Estimated by a model fitted to DFT

| crystal | method | remark | work of separation [J/m²] |
|---|---|---|---|
| Ni3Si(110) (Pm-3m)/Bi12SiO20(110) (I23) | surrogate r2SCAN+rVV10 | this method failed a lab check: work of separation | 1.88 |
| Ge(110) (Fd-3m)/HfS3(001) (P21/m) | surrogate r2SCAN+rVV10 | - | 0.47 |
| Al3Sc(111) on LaPO4(001) (monazite structure) | surrogate r2SCAN+rVV10 | this method failed a lab check: a work of adhesion's change between two substrates | 0.83 |
| WN(0001) (P-6m2)/MgTe2(100) (Pa-3) | surrogate r2SCAN+rVV10 | this method failed a lab check: work of separation | 2.11 |
| Fm-3m Al(100) on I-4 ZnIn2Se4(100) | surrogate r2SCAN+rVV10 | this method failed a lab check: work of separation | 0.75 |
| ThNi2(10-11) (P6/mmm)/RbTbS2(10-11) (R-3m) | surrogate r2SCAN+rVV10 | this method failed a lab check: work of separation | 1.19 |
| PtGe(101) (Pnma)/Sr(0001) (P63/mmc) | surrogate r2SCAN+rVV10 | - | 2.29 |
| Gd2BiO2(001) (I4/mmm)/Pt(100) (Fm-3m) | surrogate r2SCAN+rVV10 | - | 4.15 |
| SrPd2(100) (Fd-3m)/Ir(110) (Fm-3m) | surrogate r2SCAN+rVV10 | - | 3.41 |
| Sb2Te(0001) (P-3m1)/LaBO3(011) (Pnma) | surrogate r2SCAN+rVV10 | this method failed a lab check: work of separation | 0.29 |
| Fd-3m ScNi2(111) on I4/mcm Ta2Si(112) | surrogate r2SCAN+rVV10 | - | 4.97 |
| Ni3Sn4(100) (C2/m)/LuN(100) (Fm-3m) | surrogate r2SCAN+rVV10 | this method failed a lab check: work of separation | 1.94 |